Estimated by a model fitted to DFT

* ZnSe, interstitial iodine diffusion, triply positive: estimated r2SCAN meta-GGA migration barrier 1.16 eV